Q: What does ML-r2SCAN+rVV10 give for a-As₂₈Ge₁₄S₂₉Se₂₉ (remark: a learned potential made the glass)?
A: The mean coordination is 2.6.

Q: What does ML-r²SCAN give for amorphous Ti65Al30B5 (remark: a learned potential made the glass)?
A: The mean coordination is 12.0.

Task: estimate the ML-r2SCAN+rVV10 result for a-Mg₆Se₉₄ (remark: a learned potential made the glass).
Answer: mean coordination 2.2

Q: What does ML-r2SCAN+rVV10 give for a-Sb₃Se₃₁Te₆₆ (remark: a learned potential made the glass)?
A: The mean coordination is 2.2.

Q: What does ML-r2SCAN+rVV10 give for a-C₄₁Lu₃₀Zn₂₉ (2.628 g/cc) (remark: a learned potential made the glass; the potential biases the coordination)?
A: The mean coordination is 5.8.

Q: What does ML-r2SCAN+rVV10 give for amorphous Sb12Ge15Se73 (remark: a learned potential made the glass)?
A: The mean coordination is 2.4.

Q: What does ML-r²SCAN give for amorphous Fe83Si15Ta2 (remark: a learned potential made the glass)?
A: The mean coordination is 12.6.

Task: estimate the ML-r2SCAN+rVV10 result for a-B₁₀H₁₄O₁₃Si₆₃ (2.371 g/cc) (remark: a learned potential made the glass; the potential biases the coordination).
Answer: mean coordination 3.8

Task: estimate the ML-r²SCAN result for amorphous Fe55N14Ca19W12 (remark: a learned potential made the glass).
Answer: mean coordination 11.0

Q: What does ML-r2SCAN+rVV10 give for a-Ge₃₀Se₅₈Te₁₂ (remark: a learned potential made the glass)?
A: The mean coordination is 2.6.

Q: What does ML-r2SCAN+rVV10 give for a-In₁₂Sb₁₂Te₇₆ (remark: a learned potential made the glass)?
A: The mean coordination is 2.8.

Task: estimate the ML-r2SCAN+rVV10 result for a-Ag₈As₃₆S₅₆ (remark: a learned potential made the glass).
Answer: mean coordination 2.7